Properties predicted by machine learning (not calculations):

We ran ML-r²SCAN+U shifted to the HSE06 gap on Sr3MnTiO7 (I4mm) and found that its estimated energy difference ΔE (absorption onset minus band gap) is 0.438 eV.
When orthorhombic Fe2HoO5Ra (No. 51) is calculated with ML-r²SCAN+U shifted to the HSE06 gap (remark: 4f levels left out), the estimated energy difference ΔE (absorption onset minus band gap) is 0.480 eV.
When trigonal Cl6LiPaRb (No. 163) is calculated with ML-r²SCAN+rVV10 shifted to the HSE06 gap, the estimated energy difference ΔE (absorption onset minus band gap) is 1.712 eV.
We ran ML-r²SCAN shifted to the HSE06 gap on Bi3InTa4O16 (P1) and found that its estimated energy difference ΔE (absorption onset minus band gap) is 0.224 eV.
When orthorhombic InK2LiP2 (No. 72) is calculated with ML-r²SCAN shifted to the HSE06 gap, the estimated energy difference ΔE (absorption onset minus band gap) is 0.141 eV.
We ran ML-r²SCAN+rVV10 shifted to the HSE06 gap on K2TeBr6 (Fm-3m) and found that its estimated energy difference ΔE (absorption onset minus band gap) is 0.376 eV.
We ran ML-r²SCAN shifted to the HSE06 gap on hexagonal Cr3InS3 (No. 176) and found that its estimated energy difference ΔE (absorption onset minus band gap) is 0.091 eV.
When rhombohedral MoO6Zn3 (No. 146) is calculated with ML-r²SCAN+U shifted to the HSE06 gap, the estimated energy difference ΔE (absorption onset minus band gap) is 0.232 eV.